Surrogate-model predictions

Q: What does ML-r²SCAN give for diffusion of the Se_O-v_O complex in monoclinic ZrO2 in P2_1/c, monoclinic (q = -2)?
A: The migration barrier is 3.15 eV.